Crystal, Symmetry, Case, Theory, Activation barrier for hopping [eV]
FeBiO₄, "P2₁/c, no. 14", "Bi vacancy migration, ion charge: 3, path: the easiest", ML-HSE06 on a learned potential's paths, 1.93